TlPrTe2 (0001) surface (R-3m), from the bulk band edges
functional: ML-r²SCAN+rVV10
remark: 4f levels left out
IP: 3.59 eV

C20H23N3O7 (001) surface (P1), from the bulk band edges
functional: ML-r2SCAN
IP: 5.24 eV

Sr16BeZn7P16 (1-20) surface (P1), from the bulk band edges
functional: ML-HSE06
IP: 3.49 eV

LiVWS4 (Pmma), (010) surface, from the bulk band edges
functional: ML-HSE06
IP: 4.59 eV